Machine-learning estimates for real and hypothetical materials (not calculations):

YCu₃Te₃ [R-3, rhombohedral], Y vacancy / an ML model of the study of a defect (r²SCAN, against HSE06's band edges) (remark: further charges may be stable) / defect formation energy (DFE) with EF at the center of the band gap, under defect-favoring growth conditions: -0.2 eV
CaSeO₄ [P2₁/c, monoclinic], substitutional Br impurity at the Se site, in the growth that favours it most / ML-r²SCAN with HSE06 band edges (remark: further charges may be stable) / defect formation energy E^f for a mid-gap Fermi level: 2.1 eV
CdSb₂ [I4₁22, tetragonal], H interstitial defect / an ML model of the study of a defect (r²SCAN+rVV10, against HSE06's band edges) (remark: further charges may be stable) / defect formation energy (DFE) with EF at the center of the band gap, under defect-favoring growth conditions: 1.1 eV
ordered InAs₀.₂₅P₀.₇₅ [P-43m, cubic], H interstitial defect / an ML model of the study of a defect (r²SCAN+rVV10, against HSE06's band edges) (remark: further charges may be stable) / defect formation energy (DFE) with EF at the center of the band gap, under defect-favoring growth conditions: 1.5 eV